Output of a DFT surrogate for materials that may not exist (not calculations)

CdGaPSe [R3m], Mg atom occupying a Ga lattice site (MgGa) | ML-r2SCAN+rVV10 with HSE06 band edges (remark: further charges may be stable) | acceptor level (-/0) above E_v 0.0 eV
Ca5Si2As6 [Pbam], Hf atom occupying a Ca lattice site (HfCa) | ML-r2SCAN+rVV10 with HSE06 band edges (remark: further charges may be stable) | acceptor level (-/0) above E_v 0.9 eV
MgBe2S3 (magnesium beryllium sulfide) [Cc], Ni atom occupying a Mg lattice site (NiMg) | ML-HSE06 (remark: further charges may be stable) | acceptor level (-/0) above E_v 2.6 eV
CuGa2PS2 [I-4m2], Br atom occupying a S lattice site (BrS) | ML-r2SCAN with HSE06 band edges (remark: further charges may be stable) | acceptor level (-/0) above E_v 1.5 eV
K3TmSi2O7 [P63/mcm], Fe on K's site | ML-r2SCAN with HSE06 band edges (remark: further charges may be stable; 4f levels left out) | acceptor level (-/0) above E_v 5.3 eV
CaAl2Ge2O8 [P-3], missing Ge atom (VGe) | ML-r2SCAN with HSE06 band edges (remark: further charges may be stable) | acceptor level (-/0) above E_v 3.0 eV
rubidium indium diselenide (RbInSe2) [I-42d], missing Rb atom (VRb) | ML-r2SCAN with HSE06 band edges (remark: further charges may be stable) | acceptor level (-/0) above E_v 0.4 eV
barium metaniobate (BaNb2O6) [P-1], Cl atom occupying an O lattice site (ClO) | ML-HSE06 (remark: further charges may be stable) | acceptor level (-/0) above E_v 4.3 eV
chromium(III) sulfide (Cr2S3) [P-3], missing Cr atom (VCr) | ML-r2SCAN+rVV10 with HSE06 band edges (remark: further charges may be stable) | acceptor level (-/0) above E_v 0.5 eV
matlockite-type neodymium oxychloride, N atom occupying an O lattice site (NO) | ML-HSE06 (remark: further charges may be stable; 4f levels left out) | acceptor level (-/0) above E_v 2.2 eV
SrGa2Si2O8 [C2/c], La on Sr's site | ML-r2SCAN with HSE06 band edges (remark: further charges may be stable) | acceptor level (-/0) above E_v 5.3 eV
GaAl4Sb5 (gallium aluminum antimonide) [Imm2], Sb on the Al site (SbAl) | ML-r2SCAN with HSE06 band edges (remark: further charges may be stable) | acceptor level (-/0) above E_v 1.5 eV